{"formula": "In2MnBr6", "sg": "R3", "xc": "ML-r²SCAN+U+rVV10", "effective mass of electrons [m_e]": 0.53}
{"formula": "glassy Ta24Mg8O68", "xc": "ML-r²SCAN+rVV10", "remark": "a learned potential made the glass", "energy of formation [eV atom⁻¹]": -3.04}
{"formula": "Zr5Ge3/AlGaAs2(001)", "xc": "ML-r²SCAN", "interfacial energy per unit area (γ_int) [J/m²]": 0.23}
{"formula": "triclinic VAs3S2O2", "sg": "P-1", "xc": "ML-r²SCAN+rVV10", "elastic shear modulus [GPa]": 14.4}
{"formula": "Ba2Cu2USe5", "sg": "C2/m", "case": "As on Se's site, in the growth that favours it most", "xc": "ML-r²SCAN with HSE06 band edges", "remark": "further charges may be stable", "defect formation energy at mid-gap [eV]": 0.91}
{"formula": "Al0.875Ga0.125As0.8125P0.1875/AlP0.375As0.625 heterojunction, coherently strained to (001)-oriented In0.25Al0.75P", "xc": "ML-HSE06+SOC", "remark": "this method failed a lab check", "VBM of Al0.875Ga0.125As0.8125P0.1875 relative to AlAs0.625P0.375 [eV]": 0.19}
{"formula": "orthorhombic Al4Zn12Fe3CoGe2", "sg": "Pmm2", "xc": "ML-r²SCAN", "intraband plasma frequency [eV]": 2.43}
{"formula": "film of Pb(111) on GaPO4(01−12)", "xc": "ML-r²SCAN+rVV10", "remark": "this method failed a lab check", "interfacial cleavage energy [J/m²]": 0.47}
{"formula": "triclinic neodymium titanium oxide (Nd4Ti3O12)", "sg": "P1", "xc": "ML-r²SCAN+U", "remark": "without LO-TO splitting", "maximum zone-center phonon frequency (no LO-TO splitting) [cm^-1]": 792}
{"formula": "amorphous Ti47As15Ba19Se19", "xc": "ML-r²SCAN+rVV10", "remark": "a learned potential made the glass", "dens. [g/cc]": 4.74}
{"formula": "YRu2P2", "sg": "I4/mmm", "xc": "ML-r²SCAN, quasi-harmonic to first order", "average linear CTE at 300 K (r2SCAN) [10⁻⁶/K]": 8.1}
{"formula": "orthorhombic scandium niobium vanadium germanide (ScNbV15Ge5)", "sg": "Pmn21", "xc": "ML-r²SCAN, quasi-harmonic to first order", "average linear CTE at 300 K (r2SCAN) [10⁻⁶/K]": 8.5}
{"formula": "orthorhombic Mg-Ru-Zn compound MgRuZn4", "sg": "Immm", "xc": "ML-r²SCAN", "intraband plasma frequency [eV]": 3.85}
{"formula": "monoclinic Ba4ZrSc2In2Ge2Au18", "sg": "C2/m", "xc": "ML-r²SCAN", "formation energy per atom [eV atom⁻¹]": -0.61}
{"formula": "TiNiP2", "sg": "P4/nmm", "case": "(101) surface", "xc": "ML-r²SCAN", "work function [eV]": 4.99}
{"formula": "amorphous Si5S86Se9", "xc": "ML-r²SCAN with HSE06's shift", "remark": "a learned potential made the glass; this method failed a lab check", "estimated Tauc bandgap Eg [eV]": 2.33}
{"formula": "tetragonal barium nickel germanide (BaNiGe)", "sg": "P4/nmm", "xc": "ML-r²SCAN", "intrinsic resistivity at 300 K [uOhm cm]": 60}
{"formula": "monoclinic magnesium beryllium sulfide (MgBeS2)", "sg": "Cm", "case": "(100) surface", "xc": "ML-RPBE", "RPBE ΔE_ads(*O) [eV]": 1.21}
{"formula": "glassy Si15.3Ti14.9Al3.7O66", "xc": "ML-HSE", "remark": "a learned potential made the glass", "estimated band gap including tail states [eV]": 4.38}
{"formula": "monoclinic Li2MgGeTe4", "sg": "C2/c", "case": "(11-1) surface", "xc": "ML-r²SCAN+rVV10", "surface energy per unit area [J/m²]": 0.35}
{"formula": "monoclinic radium strontium oxide (RaSr5O6)", "sg": "C2/m", "xc": "ML-r²SCAN", "static k value": 23.2}
{"formula": "cubic Sn-Pd-Ga compound Sn2PdGa", "sg": "Fm-3m", "case": "(110) surface", "xc": "an ML model of the study of adsorption in HSE06+D4 (starting from r²SCAN+rVV10's structures)", "oxygen adsorption energy E_ads at the HSE06-D4 level [eV]": 0.37}
{"formula": "YRhCu2", "sg": "I4mm", "xc": "ML-GGA-PBEsol", "compression modulus [GPa]": 127}
{"formula": "monoclinic La3SbO3", "sg": "C2/m", "case": "Se substitutional on Sb (SeSb)", "xc": "ML-r²SCAN with HSE06 band edges", "remark": "further charges may be stable", "(+/0) donor level above the valence band [eV]": 0.72}
{"formula": "RuSi8As8S7", "sg": "P1", "xc": "ML-r²SCAN", "optical dielectric constant calculated with r2SCAN": 8.9}
{"formula": "RaAc2Ti5SeO17", "sg": "R3m", "xc": "ML-r²SCAN", "effective mass of electrons [m_e]": 1.78}
{"formula": "trigonal calcium tantalum oxide (CaTa2O6)", "sg": "P-31m", "xc": "ML-HSE", "ε_inf": 3.71}
{"formula": "tetragonal yttrium ruthenium osmium silicide (Y2RuOs3Si4)", "sg": "P-4m2", "case": "neutral Y vacancy (VY), μ_Y at the Y-rich limit", "xc": "ML-r²SCAN", "formation enthalpy [eV]": 5.15}
{"formula": "Si18H16Cl4N2Zn2", "sg": "P63mc", "xc": "ML-r²SCAN+rVV10", "hole effective mass [m_e]": 1.56}
{"formula": "orthorhombic Ca7Be7Al7Zn14Cr", "sg": "Cmcm", "case": "(023) surface", "xc": "ML-r²SCAN", "surface energy per unit area [J/m²]": 1.19}
{"formula": "trigonal actinium tin selenide (Ac3SnSe2)", "sg": "P-3m1", "xc": "ML-r²SCAN+rVV10", "formation energy per atom [eV atom⁻¹]": -1.78}
{"formula": "MgO(100) (Fm-3m) on a LuNiSb(100) (F-43m) substrate, coincidence cell 4", "xc": "ML-r²SCAN+rVV10", "remark": "this method failed a lab check", "work of separation (WoS) [J/m²]": 0.91}